Estimated by a model fitted to DFT

Calculations on a nearest-neighbor pair of interstitial Mn and a P atom occupying a C site in 4H-SiC with ML-estimated HSE06 yield a binding energy in the neutral charge state of 0.65 eV.
With estimated HSE06, we obtain for Ca on Si's site next to interstitial Na in α-quartz SiO2 a neutral complex dissociation energy of 6.92 eV.
With ML-HSE06, we obtain for the C_Si-Co_i pair in diamond cubic Si a binding energy at E_F = the conduction band's bottom of 0.08 eV.
Calculations on B occupying one Hf site as a nearest neighbour of La occupying one Hf site in monoclinic HfO2 with estimated HSE06 yield a binding energy with pair and constituents neutral of 1.98 eV.
Calculations on the 1NN complex of substitutional W on the In site with W at a site normally held by In in bixbyite In2O3 with ML-HSE06 yield a binding energy (positive if they attract) (Fermi level at the host's own trapped hole's level) of -2.49 eV.
Calculations on a complex of Nb in place of one Si atom and P replacing a Si atom in beta-Si3N4 (space group P63/m) with ML-HSE06 yield a binding energy (positive if they attract) (Nb_Si(-1) + P_Si(+1) → Nb_Si–P_Si(0)) of 1.32 eV.
Calculations on the Ca_Ga-Te_O complex in β-Ga2O3 with surrogate HSE06 yield a pair binding energy at total charge -1 of 0.06 eV.
With ML-HSE06, we obtain for a complex of the Sn-on-Ga substitution and a single H interstitial at nearest-neighbour separation in zinc-blende GaP a neutral-state association energy of 2.04 eV.